Estimates, from a fitted model

For each compound: ML-estimated mean atomic volume [Å³]; ML-estimated shear modulus [gigapascals]; ML-estimated formation enthalpy [eV/atom]; ML-estimated polycrystalline bulk modulus [GPa]
HfTiSe4 23.0 24 -1.3 39.2
Ba3Er2B4O12 13.40 38 -3.3 93
Na2MoO2F4 13.97 18 -2.6 31.5
Cs2Cu2Te3Se12 29.6 10 -0.31 19.0
Er4CrGa12 18.20 50 -0.52 88
Pd0.98Ni0.02Te 21.1 23 -0.41 95
K2SnS3 29.4 9 -1.1 18.7
SmPdBrO2 17.85 29 -2.2 71
V10Zn3P2H10C4O8 9.07 70 -1.1 128
Zn18La11Cu3 22.4 22 -0.34 55
Al2CoSe4 23.0 23 -0.9 43.0
PbLa0.95Nd0.05Fe2O5 13.17 58 -2.1 120
GeVSe 17.23 49 -0.56 78